Surrogate-model predictions

Compound	Symmetry	Case	Theory	Result
baddeleyite-type hafnium oxide	-	O-site S neighboring a vanadium interstitial	ML-estimated HSE06	complex binding energy (S_O•••• + vanadiumᵢ••• ⇌ (S_O–vanadiumᵢ)•••••••, energy cost of separating the pair) -1.95 eV
α-quartz silica	#154	O-site C neighboring O-site P	estimated HSE06	complex binding energy (n-type limit, EF = Ec, energy cost of separating the pair) -0.62 eV
monoclinic gallium oxide	-	O-site C neighboring Ga-site Fe	surrogate HSE06	complex binding energy (C_O′ + Fe_Ga′ ⇌ (C_O–Fe_Ga)′′, energy cost of separating the pair) -0.25 eV
HZO	#7	missing Zr atom neighboring a Li interstitial, an ordered alloy	ML-estimated HSE06	complex binding energy (neutral pair from neutral constituents, energy cost of separating the pair) 5.66 eV
wurtzite aluminum nitride	-	N-site C neighboring a Fe interstitial	estimated HSE06	complex binding energy (C_N× + Feᵢ• ⇌ (C_N–Feᵢ)•, energy cost of separating the pair) 1.86 eV
m-zirconia	-	Zr-site Ag neighboring a Cu interstitial	ML-predicted HSE06	complex binding energy (neutral pair from neutral constituents, energy cost of separating the pair) 6.21 eV
3C-SiC	F-43m	In on Si's site next to interstitial Mn	surrogate HSE06	complex binding energy (EF = Ev + Eg/2, energy cost of separating the pair) 1.35 eV
cubic gallium arsenide	-	Ga-site Cu neighboring a N interstitial	ML-HSE06	complex binding energy (Cu_Ga′′ + Nᵢ× ⇌ (Cu_Ga–Nᵢ)′′, energy cost of separating the pair) 0.31 eV